Calculated results with some random noise added

- ferroelectric orthorhombic HfO2, Ti on Hf's site next to interstitial H: approximate HSE06 binding energy with the Fermi level at mid-gap 0.24 eV
- sapphire (Al2O3), F_O-La_Al pair: approximate HSE06 Fermi-level-dependent binding energy at mid-gap 0.38 eV
- wurtzite GaN, nearest-neighbor pair of the Ga vacancy and a Cd atom occupying a Ga site: approximate HSE06 (remark: Cd_Ga–v_Ga can rearrange into a lower defect) binding energy of the -2 complex -0.22 eV